Q: What does ML-r2SCAN+rVV10 give for Immm V3B4(001) on F-43m InP(100) (remark: this method failed a lab check)?
A: The ideal work of separation is 3.33 J/m^2.

Task: estimate the ML-r2SCAN+U result for ZnNi2AsO6 [P1] (at 300 K).
Answer: κ_lat without phonon-isotope scattering 7.8 W m⁻¹ K⁻¹

Task: estimate the ML-r²SCAN result for RbSb2 [P6_3/mmc].
Answer: estimated energy gap 0.00 eV

Task: estimate the ML-LDA result for CaLaGa3O7 [P2_1] (remark: without LO-TO splitting).
Answer: highest phonon wavenumber at q = 0 (without LO–TO splitting) 789 cm-1

Task: estimate the ML-r2SCAN with HSE06 band edges result for the LaSe/InGaP2(001) interface (remark: this method failed a lab check).
Answer: n-type SBH 0.89 eV

Task: estimate the ML-r2SCAN+rVV10 with HSE06 band edges result for AgCoO2(10-10) (P6_3/mmc) covered by Sb(0001) (R-3m) (remark: this method failed a lab check).
Answer: n-type SBH 1.01 eV

Q: What does ML-r2SCAN with HSE06 band edges give for the Zr3Fe/4H-SiC(0001) interface (remark: this method failed a lab check)?
A: The n-type SBH is 0.98 eV.

Q: What does ML-r²SCAN give for Ca9Ta2Nb2Si5 [Pnma]?
A: The estimated energy gap is 0.00 eV.